## two-layer V₃Se₄
ML-r2SCAN+rVV10 results
remark: this method failed a lab check
work of separation: 0.35 J m-2

## PdGeSe (P21/c), P on Se's site
ML-r2SCAN with HSE06 band edges results
remark: further charges may be stable
(-/0) acceptor level above the valence band: 0.0 eV

## cubic LuPtAu intermetallic (F4̄3m), (110) facet
ML-r²SCAN results
oxygen adsorption energy calculated with the r²SCAN functional: -0.6 eV

## two-layer NaCl(H₂O)₂
ML-r2SCAN+rVV10 results
remark: this method failed a lab check
work of separation: 0.44 J m-2